| crystal | symmetry | system | theory | remark | result |
|---|---|---|---|---|---|
| AlVGeO6 | P42nm | - | ML-r²SCAN+U | - | Pugh's ratio B/G 1.8 |
| ThCu2P2(0001) (P-3m1)/CuInSe2(110) (I-42d), coincidence cell 2 | - | - | ML-r²SCAN+rVV10 | - | minimum atom–atom distance between film and substrate 2.4 Å |
| zinc difluoride | P21/c | 300 K | ML-r2SCAN | - | thermal diffusivity due to phonons 1.4 mm²/s |
| Rh3PdGa4 | P4/mmm | - | ML-r2SCAN | probably metallic, and in good metals electrons carry most of the heat | minimum lattice thermal conductivity 0.9 W m⁻¹ K⁻¹ |
| Pm3TlC | Pm-3m | - | ML-r2SCAN | - | small-sphere absorption in water over the 400–700 nm range 14 μm²/μm³ |
| HfIn2AsP | Pmmn | - | ML-r²SCAN+rVV10 | - | crystallographic density Dx 7.4 g/cm³ |
| Al4N8Cl3O24F | Cm | - | ML-r²SCAN+rVV10 shifted to the HSE06 gap | - | long-wavelength birefringence 0.14 |
| vanadium trifluoride | P-1 | - | ML-r²SCAN+U+rVV10 | - | elastic modulus c11 75 GPa |